Hf5Ga5Au5Se8S12 (space group Imma), at 300 K; ML-r²SCAN; lattice thermal conductivity without isotope scattering: 0.83 W/(m·K)
monoclinic ThCrB15SbSe19 (space group No. 15), temperature: 300; ML-r2SCAN+rVV10; isotopically pure average lattice thermal conductivity at 300 K (r2SCAN, BTE): 2.71 W/(m·K)